# Neural-network predictions (not first-principles results)

Formula & Method & Segregation free energy at grain boundaries (ΔF$_{seg}$) [eV] \\
\hline
Ba in Ta at 450 K & ML-DFT-r2SCAN & -1.71 \\